These calculated values have been blurred a little, so none is exact

{"formula": "ZnTe", "sg": "F-43m", "case": "interstitially diffusing Ti carrying total charge +1, zinc-blende, unpaired electrons: 3", "xc": "approximate r2SCAN", "rate-limiting migration barrier (in all three dimensions) [eV]": 0.96}
{"formula": "SiGe", "case": "interstitial Mn atoms carrying total charge 0, ordered zinc-blende, unpaired electrons: 3", "xc": "approximate HSE06", "migration energy (in all three dimensions) [eV]": 0.42}
{"formula": "InGaAs2", "case": "Fe_int(+1), ordered zinc-blende, unpaired electrons: 3", "xc": "approximate r2SCAN", "remark": "The search reached its limit of time before it had tried every likely hop, so a lower path is likelier than usual", "migration enthalpy (within the (0 0 1) plane) [eV]": 0.3}
{"formula": "BAs", "case": "interstitial Ta atoms carrying total charge +1, zinc-blende", "xc": "approximate r2SCAN", "kinetic barrier to long-range diffusion (in all three dimensions) [eV]": 2.66}
{"formula": "bixbyite Y2O3", "case": "Sn interstitial in charge state 0", "xc": "approximate r2SCAN", "remark": "The lowest form's or the saddle's largest moves, in the smaller cell and then in HSE06, add up to over 0.8 Å, so HSE06's value is less sure", "migration barrier (in all three dimensions) [eV]": 1.37}
{"formula": "zinc-blende ZnSe", "case": "+1 state of As atom at an interstitial site", "xc": "approximate HSE06", "rate-limiting migration barrier (in all three dimensions) [eV]": 1.12}
{"formula": "zinc-blende GaP", "case": "interstitial Cl in the +1 charge state", "xc": "approximate r2SCAN", "migration barrier (in all three dimensions) [eV]": 1.33}
{"formula": "Ge", "sg": "Fd-3m", "case": "Sb atom at an interstitial site in charge state +1, diamond-cubic", "xc": "approximate r2SCAN", "migration barrier (in all three dimensions) [eV]": 1.34}
{"formula": "Cu2O", "sg": "Pn-3m", "case": "migration of interstitial Ag, cuprite, charge 0, unpaired electrons: 1", "xc": "approximate r2SCAN", "remark": "The search reached its limit of time before it had tried every likely hop, so a lower path is likelier than usual; The lowest form's or the saddle's largest moves, in the smaller cell and then in HSE06, add up to over 0.8 Å, so HSE06's value is less sure", "migration energy (in all three dimensions) [eV]": 0.11}
{"formula": "Sc2O3", "sg": "Ia-3", "case": "H_i with charge -1, bixbyite", "xc": "approximate HSE06", "migration energy (in all three dimensions) [eV]": 1.33}
{"formula": "GaN", "case": "B interstitial with charge +1, wurtzite", "xc": "approximate HSE06", "long-range migration barrier (within the (0 0 1) plane) [eV]": 1.44}
{"formula": "WS2", "sg": "P63/mmc", "case": "interstitial Hf diffusion, bulk 2H, charge 0", "xc": "approximate r2SCAN", "remark": "In r2SCAN a form with the displaced host atom further from the guest, or the host further rearranged, lies up to 0.2 eV below the lowest compact form; If the spin changes on the way, to 2 unpaired electrons, the barrier in r2SCAN could be as low as 0.64 eV; If the spin changes on the way, to 2 unpaired electrons, the barrier in HSE06 could be as low as 0.69 eV", "activation energy for migration (within the (0 0 1) plane) [eV]": 0.72}